Surrogate-model predictions

| formula | method | W$_{sep}$ [J/m^2] |
|---|---|---|
| CuNbO$_{3}$ (110) [C2/m] on CaSO$_{4}$ (100) [Cmcm] | estimated r2SCAN+rVV10 | 0.9 |